Values estimated by a neural network for possibly hypothetical materials:

When amorphous Ti0.6Si0.4O1.106N0.596 is calculated with ML-r²SCAN (remark: a learned potential made the glass), the dielectric constant κ (static) is 17.6.
We ran ML-r²SCAN on PbHf3C2 (space group P63/mmc) and found that its E_form is -0.87 eV per atom.
We ran an ML model of the study of a defect (r2SCAN, against HSE06's band edges) on interstitial H in AgCu2NbSe4 (space group P-42m) (remark: further charges may be stable) and found that its defect formation energy at mid-gap under the most favorable growth conditions is 2.13 eV.
We ran ML-r2SCAN+rVV10 on C2/m Ni3Sn4(001) on C2/m Zn2V2O7(021) (remark: this method failed a lab check) and found that its W_sep is 0.90 J m⁻².
We ran ML-r2SCAN+rVV10 on Bi3Ga4Sb (102) (space group I-42m) and found that its surface energy γ is 0.55 J m⁻².
We ran ML-r²SCAN on a TiZn2 contact to GaN (0001) and found that its energy per unit interface area is 0.00 J m⁻².
We ran ML-r2SCAN+D3 on amorphous Te38Si12Se50 (remark: a learned potential made the glass) and found that its energy of formation per atom is -0.10 eV per atom.
We ran ML-r2SCAN+rVV10 on Mg2Zr4N (space group Fd-3m) and found that its bulk elastic modulus is 103 GPa.
We ran ML-r2SCAN+rVV10 with HSE06 band edges on Au(111) on CaZrO3(001) (orthorhombic perovskite structure) and found that its φBn is 2.66 eV.
When Nb on Mo's site in Mo3Te2Se4 (space group P3m1) is calculated with ML-DD-RSH-CAM (remark: further charges may be stable), the (0/1-) thermodynamic transition level above the valence band edge is 0.09 eV.
When amorphous Ge18Sb22Se60 is calculated with ML-r²SCAN (remark: a learned potential made the glass), the dielectric constant κ (static) is 16.9.
When interstitial H in C4Se3S (space group R3m) is calculated with an ML model of the study of a defect (r2SCAN, against HSE06's band edges) (remark: further charges may be stable), the defect formation energy at mid-gap under the most favorable growth conditions is 1.29 eV.